Surrogate-model predictions

1. ruthenium diboride (001) (Pmmn)/Mn₂Au(001) (I4/mmm): ML-estimated r2SCAN+rVV10 work per unit area to separate the interface into two free surfaces 3.93 J/m²
2. rhodium(001)/osmium dioxide (101) stack: ML-estimated r2SCAN+rVV10 (remark: this method has passed no lab check, and failed one on pairs that react) reversible work per unit area to separate the interface into two free surfaces 3.13 J/m²